Values estimated by a neural network for materials that may not exist (not simulated directly)

* Ni2PbF5·H2O (space group P-1): ML-r2SCAN+U hole mass 7 m_e
* Rh2NiSnO6 (space group No. 14): ML-r2SCAN+U hole mass 4 m_e